Learned estimates of DFT results for materials that may not exist (not simulated directly).

Compound & Space group & System & Method & Remark & Result \\
\hline
K2YNb5O15 & P4/mbm & - & ML-r²SCAN & - & estimated electronic band gap 2.45 eV \\
Ni7Cu3 & P63mc & - & ML-r²SCAN & - & incompressibility 200 GPa \\
B14H14CuTeN2O2 & Pc & - & ML-r2SCAN+rVV10 & - & effective mass of electrons 4.8 m_e \\
Ba2InHO3 & P4/nmm & H vacancy & ML-DD-RSH-CAM & further charges may be stable & (-/0) defect level above the top of the valence band 3.65 eV \\